Nb<sub>2</sub>IrSe<sub>6</sub> [C2/m] by ML-r2SCAN+rVV10 → predicted bandgap energy 0.00 eV
AgRh<sub>4</sub>Te<sub>8</sub> [F-43m] by ML-r2SCAN+rVV10 → predicted bandgap energy 0.00 eV
Ta5Al3 [C2/m] by ML-DFT (r2SCAN) → predicted bandgap energy 0.00 eV
RbY<sub>6</sub>Hf<sub>4</sub>Sb<sub>8</sub>P<sub>3</sub> [P-3m1] by ML-r2SCAN+rVV10 → predicted bandgap energy 0.00 eV
FeHfZrS<sub>5</sub> [Pc] by ML-r2SCAN+rVV10 → predicted bandgap energy 0.28 eV
NaIrB [Fmmm] by ML-DFT (r2SCAN) → predicted bandgap energy 0.00 eV
Sr3SnTe4 [R-3m] by ML-r2SCAN+rVV10 → predicted bandgap energy 1.80 eV
BeTh<sub>4</sub>Zr<sub>2</sub>Cl<sub>12</sub> [P-1] by ML-r2SCAN+rVV10 → predicted bandgap energy 0.70 eV
K<sub>8</sub>LiZn<sub>4</sub>Ag<sub>3</sub>Br<sub>20</sub> [Amm2] by ML-r2SCAN+rVV10 → predicted bandgap energy 2.82 eV
Rb<sub>4</sub>Ta<sub>2</sub>S<sub>11</sub> [Pca2<sub>1</sub>] by ML-r2SCAN+rVV10 → predicted bandgap energy 1.93 eV
Ca<sub>5</sub>La<sub>3</sub>In<sub>10</sub>GaNi<sub>6</sub> [Fddd] by ML-DFT (r2SCAN) → predicted bandgap energy 0.00 eV
CaNi<sub>5</sub>P<sub>2</sub> [I222] by ML-DFT (r2SCAN) → predicted bandgap energy 0.00 eV
Ti<sub>5</sub>IrCu<sub>4</sub> [P4/mmm] by ML-DFT (r2SCAN) → predicted bandgap energy 0.00 eV
Rb<sub>3</sub>Na<sub>3</sub>Se<sub>2</sub>S [P2<sub>1</sub>] by ML-r2SCAN+rVV10 → predicted bandgap energy 2.50 eV
Pt<sub>3</sub>Zn<sub>2</sub>Te [I4/mmm] by ML-r2SCAN+rVV10 → predicted bandgap energy 0.00 eV
Sc3AlCuSi3Au3 [Cm] by ML-DFT (r2SCAN) → predicted bandgap energy 0.00 eV
AgSn<sub>2</sub>AsO<sub>4</sub> [C2] by ML-r2SCAN+rVV10 → predicted bandgap energy 1.16 eV
NbCrO<sub>4</sub> [Cmm2] by ML-r2SCAN+U → predicted bandgap energy 1.73 eV
Zr<sub>2</sub>Co<sub>3</sub>Ni<sub>12</sub>Sn [F-43m] by ML-DFT (r2SCAN) → predicted bandgap energy 0.00 eV
Sc<sub>5</sub>Sn<sub>2</sub>Ge<sub>6</sub>As<sub>8</sub> [P4/mmm] by ML-r2SCAN+rVV10 → predicted bandgap energy 0.00 eV
NbAuCaAl [Pmmm] by ML-DFT (r2SCAN) → predicted bandgap energy 0.00 eV
FeAuS<sub>2</sub> [Pc] by ML-r2SCAN+rVV10 → predicted bandgap energy 0.77 eV
RbEuBi [P4/nmm] by ML-r2SCAN+rVV10 → predicted bandgap energy 0.19 eV
Al<sub>7</sub>GaB<sub>16</sub>N<sub>24</sub> [P6<sub>3</sub>mc] by ML-DFT (r2SCAN) → predicted bandgap energy 4.14 eV
BeCo6Si2Ag3 [Pmm2] by ML-DFT (r2SCAN) → predicted bandgap energy 0.00 eV
Sc7Tl2C6 [P-3m1] by ML-DFT (r2SCAN) → predicted bandgap energy 0.00 eV
MoPb<sub>2</sub>WSe<sub>6</sub> [Pm-3m] by ML-DFT (r2SCAN) → predicted bandgap energy 0.00 eV
MgGa2ZrN4 [Pc] by ML-DFT (r2SCAN) → predicted bandgap energy 3.12 eV
ScPd<sub>5</sub>Ag<sub>2</sub> [I4/mmm] by ML-DFT (r2SCAN) → predicted bandgap energy 0.00 eV
Al<sub>2</sub>BiSb [R-3m] by ML-r2SCAN+rVV10 → predicted bandgap energy 0.00 eV
TaMoB<sub>4</sub> [Pmma] by ML-DFT (r2SCAN) → predicted bandgap energy 0.00 eV
FMoNaS$_{3}$ [P2$_{1}$/m] by ML-DFT (r2SCAN) → predicted bandgap energy 0.94 eV